Estimates for ideal, clean interfaces

According to ML-estimated r2SCAN+rVV10, a hafnium(0001)/tantalum pentoxide (111) stack (remark: this method failed a lab check: a work of adhesion's change between two substrates) has a work of separation of 2.77 J/m².
At the ML-estimated r2SCAN+rVV10 level, bismuth iridate (100) covered by trichromium silicide (100) shows a work of separation of 3.54 J/m².